In0.9375Ga0.0625As0.1875P0.8125/GaAs0.5625Sb0.4375 on GaSb(001) was studied in ML-HSE06 + SOC (remark: this method failed a lab check), where its hole barrier from the first layer into the second equals -0.59 eV. Within ML-HSE06 + SOC, the junction between indium phosphide and Zn0.8125Mg0.1875S0.125Se0.875 on a (110) In0.875Ga0.125As substrate (remark: this method failed a lab check) is found to have a hole barrier from the first layer into the second of 0.51 eV. Within ML-HSE06 + SOC, the junction between InGaP (75% In) and HgCdS (12.5% Hg) on a (001) InP substrate (remark: this method failed a lab check) is found to have a hole barrier from the first layer into the second of 0.82 eV. In0.1875Al0.1875Ga0.625As/In0.5Ga0.5P on GaAs(001) was studied in ML-HSE06 + SOC (remark: this method failed a lab check), where its hole barrier from the first layer into the second equals 0.45 eV. Within ML-HSE06 + SOC, In0.0625Al0.125Ga0.8125N/Mg0.375Zn0.625O on Al0.1875Ga0.8125N(10−10) (remark: this method failed a lab check) is found to have a hole barrier from the first layer into the second of 0.29 eV. the junction between aluminum phosphide and germanium on a (001) GaAs substrate was studied in ML-HSE06 + SOC (remark: this method failed a lab check), where its hole barrier from the first layer into the second equals -1.53 eV. Within ML-HSE06 + SOC, the junction between AlGaSb (50% Al) and In0.25Al0.75As0.625Sb0.375 on a (001) InP substrate (remark: this method failed a lab check) is found to have a hole barrier from the first layer into the second of 0.61 eV. Within ML-HSE06 + SOC, the junction between gallium arsenide and In0.125Ga0.875As0.9375P0.0625 on a (001) GaP0.625Sb0.375 substrate (remark: this method failed a lab check) is found to have a hole barrier from the first layer into the second of 0.02 eV. the junction between In0.3125Ga0.6875As0.375Sb0.625 and indium arsenide on a (110) InAs0.5625P0.4375 substrate was studied in ML-HSE06 + SOC (remark: this method failed a lab check), where its hole barrier from the first layer into the second equals 0.46 eV. Within ML-HSE06 + SOC, Zn0.6875Cd0.3125S/GaAs on GaAs(001) (remark: this method failed a lab check) is found to have a hole barrier from the first layer into the second of -1.42 eV. Within ML-HSE06 + SOC, the junction between GaAsSb (31.25% Sb) and AlGaAs (93.75% Al) on a (001) GaAs substrate (remark: this method failed a lab check) is found to have a hole barrier from the first layer into the second of 1.04 eV. the junction between aluminum phosphide and In0.5625Ga0.4375As0.125P0.875 on a (001) InP substrate was studied in ML-HSE06 + SOC (remark: this method failed a lab check), where its hole barrier from the first layer into the second equals -0.35 eV. Within ML-HSE06 + SOC, the junction between HgCdS (18.75% Hg) and In0.375Al0.625As0.5625P0.4375 on a (001) GaAs0.0625Sb0.9375 substrate (remark: this method failed a lab check) is found to have a hole barrier from the first layer into the second of -0.82 eV. Within ML-HSE06 + SOC, the junction between AlAsP (75% P) and Al0.0625Ga0.9375As0.5P0.5 on a (001) GaAs substrate (remark: this method failed a lab check) is found to have a hole barrier from the first layer into the second of -0.63 eV. Within ML-HSE06 + SOC, the junction between In0.8125Al0.1875As0.8125Sb0.1875 and AlAsSb (62.5% Sb) on a (001) InAs substrate (remark: this method failed a lab check) is found to have a hole barrier from the first layer into the second of 0.03 eV. Within ML-HSE06 + SOC, the junction between InAlP (87.5% In) and AlGaAs (87.5% Al) on a (001) GaP substrate (remark: this method failed a lab check) is found to have a hole barrier from the first layer into the second of 0.06 eV. Within ML-HSE06 + SOC, In0.25Al0.75P/In0.5Al0.5As0.4375P0.5625 on GaAs(001) (remark: this method failed a lab check) is found to have a hole barrier from the first layer into the second of -0.39 eV. the junction between AlAsSb (37.5% Sb) and InAsP (68.75% P) on a (001) InP substrate was studied in ML-HSE06 + SOC (remark: this method failed a lab check), where its hole barrier from the first layer into the second equals 0.17 eV. the junction between In0.625Ga0.375As0.25P0.75 and Al0.75Ga0.25As0.5P0.5 on a (001) In0.25Ga0.75As substrate was studied in ML-HSE06 + SOC (remark: this method failed a lab check), where its hole barrier from the first layer into the second equals 0.16 eV. Within ML-HSE06 + SOC, InAs/GaAs0.625Sb0.375 on InAs(001) (remark: this method failed a lab check) is found to have a hole barrier from the first layer into the second of -0.45 eV. the junction between InGaAs (87.5% In) and GaAsP (68.75% P) on a (001) GaAs substrate was studied in ML-HSE06 + SOC (remark: this method failed a lab check), where its hole barrier from the first layer into the second equals 0.49 eV. Si0.03125Ge0.96875/Si0.9375Sn0.0625 on Si0.75Ge0.25(001) was studied in ML-HSE06 + SOC (remark: this method failed a lab check), where its hole barrier from the first layer into the second equals 0.76 eV. the junction between In0.1875Ga0.8125P0.8125Sb0.1875 and In0.0625Al0.125Ga0.8125As on a (001) In0.1875Al0.8125As substrate was studied in ML-HSE06 + SOC (remark: this method failed a lab check), where its hole barrier from the first layer into the second equals 0.03 eV. Within ML-HSE06 + SOC, the junction between In0.5625Al0.1875Ga0.25As and AlAsP (18.75% P) on a (001) InP substrate (remark: this method failed a lab check) is found to have a hole barrier from the first layer into the second of 0.33 eV.